Machine-learning estimates, not calculations

Formula & Space group & System & Functional & Remark & Result \\
\hline
gallium arsenide & F$\bar{4}$3m & W$_{\mathrm{i}}$ migration, zinc-blende, net charge 0 & estimated r2SCAN & - & migration barrier 1.28 eV \\
beta-silicon nitride & P6$_{3}$/m & P–Li complex (P$_{\mathrm{N}}$–Li$_{\mathrm{Si}}$) & ML-estimated HSE06 & - & binding energy of the complex for Fermi energy at mid-gap (positive if bound) 1.55 eV \\
wurtzite aluminum nitride & P6$_{3}$mc & C–As complex (C$_{\mathrm{i}}$–As$_{\mathrm{N}}$) & estimated HSE06 & shallow levels aren't counted & ε(0/-) − E$_{v}$ 3.82 eV \\
silicon carbide & P6$_{3}$mc & diffusion of the W$_{\mathrm{Si}}$-V$_{\mathrm{Si}}$ complex, 4H, doubly positive & ML-r2SCAN & - & migration barrier 5.26 eV \\
ordered Hf$_{0.5}$Zr$_{0.5}$O$_{2}$ & Pc & Te–Fe complex (Te$_{\mathrm{O}}$–Fe$_{\mathrm{Zr}}$), compositionally ordered alloy & ML-predicted HSE06 & - & binding energy of the complex for (Fe$_{\mathrm{Zr}}$-Te$_{\mathrm{O}}$)[3-] from Fe$_{\mathrm{Zr}}$[3-] + Te$_{\mathrm{O}}$[0] (positive if bound) 1.13 eV \\
IGZO & P2/m & N–Al complex (N$_{\mathrm{i}}$–Al$_{\mathrm{In}}$), compositionally ordered alloy & ML-HSE06 & - & binding energy of the complex for (Al$_{\mathrm{In}}$-N$_{\mathrm{i}}$)[3+] from Al$_{\mathrm{In}}$[0] + N$_{\mathrm{i}}$[3+] (positive if bound) 0.87 eV \\
hafnium silicate & I4$_{1}$/amd & Zn–Be complex (Zn$_{\mathrm{Hf}}$–Be$_{\mathrm{Hf}}$) & estimated HSE06 & - & binding energy of the complex for neutral defects (positive if bound) 1.24 eV \\
zinc-blende InP & F-43m & vacancy of In next to interstitial O & ML-predicted HSE06 & - & binding energy of the complex for (V$_{\mathrm{In}}$-O$_{\mathrm{i}}$)[2-] from V$_{\mathrm{In}}$[2-] + O$_{\mathrm{i}}$[0] (positive if bound) 0.57 eV \\
zinc-blende boron nitride & - & vacancy–Sr complex (V$_{\mathrm{N}}$–Sr$_{\mathrm{B}}$) & surrogate HSE06 & - & binding energy of the complex for (Sr$_{\mathrm{B}}$-V$_{\mathrm{N}}$)[2+] from Sr$_{\mathrm{B}}$[+] + V$_{\mathrm{N}}$[+] (positive if bound) 4.84 eV \\
fluorite calcium fluoride & - & N–Al complex (N$_{\mathrm{F}}$–Al$_{\mathrm{Ca}}$) & ML-HSE06 & - & binding energy of the complex for (Al$_{\mathrm{Ca}}$-N$_{\mathrm{F}}$)[+] from Al$_{\mathrm{Ca}}$[+] + N$_{\mathrm{F}}$[0] (positive if bound) 1.09 eV \\
diamond cubic silicon & - & N–Fe complex (N$_{\mathrm{i}}$–Fe$_{\mathrm{i}}$) & ML-predicted HSE06 & - & binding energy of the complex for (Fe$_{\mathrm{i}}$-N$_{\mathrm{i}}$)[+] from Fe$_{\mathrm{i}}$[+] + N$_{\mathrm{i}}$[0] (positive if bound) 1.27 eV \\
α-SnO & P4/nmm & Fe on Sn's site next to K on Sn's site & estimated HSE06 & - & binding energy of the complex for (Fe$_{\mathrm{Sn}}$-K$_{\mathrm{Sn}}$)[0] from Fe$_{\mathrm{Sn}}$[+] + K$_{\mathrm{Sn}}$[-] (positive if bound) 0.39 eV \\
A-type lanthanum oxide & - & Mn–In complex (Mn$_{\mathrm{i}}$–In$_{\mathrm{La}}$) & surrogate HSE06 & shallow levels aren't counted & ε(2+/+) − E$_{v}$ 2.75 eV \\
CuAu-type In$_{0.5}$Ga$_{0.5}$As & - & vacancy–Na complex (V$_{\mathrm{As}}$–Na$_{\mathrm{Ga}}$), compositionally ordered alloy & surrogate HSE06 & - & binding energy of the complex for (Na$_{\mathrm{Ga}}$-V$_{\mathrm{As}}$)[+] from Na$_{\mathrm{Ga}}$[0] + V$_{\mathrm{As}}$[+] (positive if bound) 1.33 eV \\
wurtzite zinc oxide & - & H–Fe complex (H$_{\mathrm{i}}$–Fe$_{\mathrm{Zn}}$) & estimated HSE06 & shallow levels aren't counted & ε(2+/+) − E$_{v}$ 1.03 eV \\
cubic scandium oxide & Ia$\bar{3}$ & Te–Sn complex (Te$_{\mathrm{O}}$–Sn$_{\mathrm{Sc}}$) & surrogate HSE06 & shallow levels aren't counted & ε(-/3-) − E$_{v}$ 5.65 eV \\
β-gallium oxide & C2/m & Li–Si complex (Li$_{\mathrm{i}}$–Si$_{\mathrm{O}}$) & ML-predicted HSE06 & shallow levels aren't counted & ε(3+/+) − E$_{v}$ 2.12 eV \\
zinc-blende ZnTe & - & Mn–Ti complex (Mn$_{\mathrm{i}}$–Ti$_{\mathrm{Zn}}$) & estimated HSE06 & - & binding energy of the complex for (Ti$_{\mathrm{Zn}}$-Mn$_{\mathrm{i}}$)[0] from Ti$_{\mathrm{Zn}}$[0] + Mn$_{\mathrm{i}}$[0] (positive if bound) 0.44 eV \\
m-hafnium oxide & - & Cu–P complex (Cu$_{\mathrm{i}}$–P$_{\mathrm{O}}$) & ML-predicted HSE06 & - & binding energy of the complex for (P$_{\mathrm{O}}$-Cu$_{\mathrm{i}}$)[0] from P$_{\mathrm{O}}$[-] + Cu$_{\mathrm{i}}$[+] (positive if bound) 1.14 eV \\
α-quartz SiO2 & P3221 & Te on O's site next to interstitial N & estimated HSE06 & shallow levels aren't counted & ε(0/-) − E$_{v}$ 4.33 eV \\
carbon & Fd$\bar{3}$m & H–Cu complex (H$_{\mathrm{i}}$–Cu$_{\mathrm{i}}$) & ML-estimated HSE06 & shallow levels aren't counted & ε(2+/+) − E$_{v}$ 0.15 eV \\
monoclinic ZrO2 & P21/c & O on Zr's site next to P on O's site & ML-predicted HSE06 & shallow levels aren't counted & ε(5+/3+) − E$_{v}$ 1.73 eV \\
germanium dioxide & P4$_{2}$/mnm & diffusion of the Cd$_{\mathrm{Ge}}$-V$_{\mathrm{Ge}}$ complex, rutile, net charge -6 & ML-r2SCAN & - & migration barrier 2.43 eV \\
cubic ceria & - & H–N complex (H$_{\mathrm{i}}$–N$_{\mathrm{O}}$) & estimated HSE06 & - & binding energy of the complex for neutral defects (positive if bound) 2.63 eV \\
cuprous oxide & Pn$\bar{3}$m & Ru$_{\mathrm{i}}$ migration, cuprite, triply positive & ML-estimated r2SCAN & - & migration barrier 1.07 eV \\
zinc selenide & F$\bar{4}$3m & Y$_{\mathrm{i}}$ migration, zinc-blende, triply positive & ML-r2SCAN & - & migration barrier 1.39 eV \\
bixbyite indium oxide & Ia$\bar{3}$ & Na–B complex (Na$_{\mathrm{In}}$–B$_{\mathrm{In}}$) & surrogate HSE06 & - & binding energy of the complex for (B$_{\mathrm{In}}$-Na$_{\mathrm{In}}$)[2-] from B$_{\mathrm{In}}$[0] + Na$_{\mathrm{In}}$[2-] (positive if bound) 0.39 eV \\
diamond-cubic Ge & Fd-3m & N on Ge's site next to interstitial Mn & ML-predicted HSE06 & shallow levels aren't counted & E$_{c}$ − ε(+/0) 0.48 eV \\
cassiterite (tin dioxide) & - & W–N complex (W$_{\mathrm{Sn}}$–N$_{\mathrm{O}}$) & ML-HSE06 & - & binding energy of the complex for (N$_{\mathrm{O}}$-W$_{\mathrm{Sn}}$)[2+] from N$_{\mathrm{O}}$[0] + W$_{\mathrm{Sn}}$[2+] (positive if bound) 0.22 eV \\
MgO & Fm-3m & Ca on Mg's site next to Sr on Mg's site & estimated HSE06 & shallow levels aren't counted & ε(+/0) − E$_{v}$ 0.24 eV \\
theta-alumina & - & pair made of a vanadium interstitial defect and substitutional Ge on the Al site & ML-predicted HSE06 & - & binding energy of the complex for Fermi energy at the valence band edge (positive if bound) -1.14 eV \\
bixbyite yttrium oxide & - & vacancy–La complex (V$_{\mathrm{Y}}$–La$_{\mathrm{Y}}$) & estimated HSE06 & - & binding energy of the complex for neutral defects (positive if bound) 0.35 eV \\